In place of calculations or measurements, all entries below give a machine-learned model's estimate of what the named method would yield. Some random noise has been added.

Turning to Ag on Si's site next to interstitial Fe in diamond cubic Si (Fd-3m), the ML-predicted HSE06 hybrid DFT binding energy Eb for neutral defects (positive = bound) amounts to 1.3 eV.
What does ML-predicted HSE06 hybrid DFT give for the binding energy (positive if bound) for neutral pair from neutral constituents of Cd on Ge's site next to Nb on Si's site in zinc-blende SiGe (F-43m, an ordered alloy)? 1.1 eV.
The complex binding energy (neutral defects, energy released on pairing) for Ca on Ge's site next to Pt on Ge's site in diamond-cubic Ge (Fd-3m), according to ML-predicted HSE06 hybrid DFT, is 1.4 eV.
With the ML-predicted HSE06 hybrid DFT functional, the binding energy of the complex (neutral defects, energy released on pairing) for a nearest-neighbor Ruᵢ–Nᵢ pair in Ge works out to 2.0 eV.
